compound & theory & remark & elastic modulus [GPa] \\
\hline
amorphous In$_{31.9}$Mg$_{10.1}$O$_{58}$ & ML-r2SCAN+rVV10 & a learned potential made the glass & 113 \\
amorphous Ta$_{14.9}$Hf$_{9.2}$Al$_{5.4}$Zr$_{2.2}$O$_{68.3}$ & ML-r2SCAN+rVV10 & a learned potential made the glass & 115 \\
amorphous Ti$_{27.3}$Nb$_{6.8}$O$_{54}$N$_{11.8}$ & ML-r2SCAN+rVV10 & a learned potential made the glass & 136 \\
amorphous B$_{0.662}$N$_{0.338}$:H (20 at.% H, 3.210 g/cm3) & ML-r2SCAN+rVV10 & a learned potential made the glass & 628 \\
amorphous tantalum-nickel-nitrogen (79 at.% Ta, 8 at.% Ni and 13 at.% N, 2.233 g/cm3) & ML-r2SCAN+rVV10 & a learned potential made the glass & 186 \\
amorphous Sr$_{18.3}$Si$_{11.8}$P$_8$O$_{61.9}$ & ML-r2SCAN+rVV10 & a learned potential made the glass & 56 \\
amorphous B$_{14.1}$Al$_{10.3}$P$_{9.2}$Li$_{4.6}$O$_{61.8}$ & ML-r2SCAN+rVV10 & a learned potential made the glass & 55 \\
amorphous cobalt-iron-boron (52 at.% Co, 37 at.% Fe and 11 at.% B) & ML-DFT (r2SCAN) & a learned potential made the glass; the modulus is about 15% above a fully relaxed glass's & 163 \\
amorphous tantalum-boron-phosphorus (11 at.% Ta, 10 at.% B and 79 at.% P) & ML-DFT (r2SCAN) & a learned potential made the glass; the modulus is about 15% above a fully relaxed glass's & 73 \\
amorphous strontium-arsenic-tellurium (36 at.% Sr, 37 at.% As and 27 at.% Te) & ML-r2SCAN+rVV10 & a learned potential made the glass & 31.3 \\
amorphous Co71Y15Fe14 & ML-DFT (r2SCAN) & a learned potential made the glass; the modulus is about 15% above a fully relaxed glass's & 110 \\
amorphous barium-nitrogen-hydrogen (38 at.% Ba, 24 at.% N and 38 at.% H, 2.417 g/cm3) & ML-r2SCAN+rVV10 & a learned potential made the glass & 53 \\
amorphous Se49Ga25Ge18Zr8 oxide & ML-r2SCAN+rVV10 & a learned potential made the glass & 49.6 \\
amorphous nickel-tungsten-boron (72 at.% Ni, 14 at.% W and 14 at.% B) & ML-DFT (r2SCAN) & a learned potential made the glass; the modulus is about 15% above a fully relaxed glass's & 148 \\
amorphous cobalt-nickel-boron (73 at.% Co, 5 at.% Ni and 22 at.% B) & ML-DFT (r2SCAN) & a learned potential made the glass; the modulus is about 15% above a fully relaxed glass's & 180 \\
amorphous zirconium-scandium-carbon (37 at.% Zr, 20 at.% Sc and 43 at.% C, 2.629 g/cm3) & ML-r2SCAN+rVV10 & a learned potential made the glass & 166 \\
amorphous La$_{28.2}$Al$_{10.9}$Pb$_{1.2}$O$_{59.8}$ & ML-r2SCAN+rVV10 & a learned potential made the glass & 82 \\
amorphous Hf$_{33}$Mg$_{4.9}$O$_{44.7}$N$_{17.4}$ & ML-r2SCAN+rVV10 & a learned potential made the glass & 158 \\
amorphous Pd78Sr14Ti4Ta4 oxide & ML-r2SCAN+rVV10 & a learned potential made the glass & 72 \\
amorphous Zr$_{31.7}$Mg$_{2.4}$O$_{65.9}$ & ML-r2SCAN+rVV10 & a learned potential made the glass & 140 \\
amorphous Ti68Ga32 oxide & ML-r2SCAN+rVV10 & a learned potential made the glass & 119 \\
amorphous Nb$_{20.9}$Y$_{10.8}$O$_{68.4}$ & ML-r2SCAN+rVV10 & a learned potential made the glass & 87 \\
amorphous Zn$_{17.9}$Al$_{13.1}$In$_{7.8}$Ga$_{4.8}$O$_{56.4}$ & ML-r2SCAN+rVV10 & a learned potential made the glass & 107 \\
amorphous niobium-zirconium (62 at.% Nb and 38 at.% Zr) & ML-DFT (r2SCAN) & a learned potential made the glass; the modulus is about 15% above a fully relaxed glass's & 76 \\
amorphous Si$_{32.2}$Y$_{1.3}$O$_{66.4}$ & ML-r2SCAN+rVV10 & a learned potential made the glass & 68 \\
amorphous Si$_{31.7}$Al$_{2.5}$B$_{1.8}$O$_{51.8}$N$_{12.1}$ & ML-r2SCAN+rVV10 & a learned potential made the glass & 94 \\
amorphous aluminum-cobalt-titanium (52 at.% Al, 40 at.% Co and 8 at.% Ti) & ML-DFT (r2SCAN) & a learned potential made the glass; the modulus is about 15% above a fully relaxed glass's & 150 \\
amorphous Mo86Zr8Ba6 oxide & ML-r2SCAN+rVV10 & a learned potential made the glass & 42.1 \\
amorphous Pb$_{27.5}$W$_{11.2}$O$_{61.2}$ & ML-r2SCAN+rVV10 & a learned potential made the glass & 30.7 \\
amorphous silicon-tellurium-sulfur (9 at.% Si, 77 at.% Te and 14 at.% S) & ML-r2SCAN+rVV10 & a learned potential made the glass & 18.1 \\
amorphous Si55Mg17P15Ge13 oxide & ML-r2SCAN+rVV10 & a learned potential made the glass & 64 \\
amorphous Sb12Ge79Se9 & ML-r2SCAN+rVV10 & a learned potential made the glass & 63 \\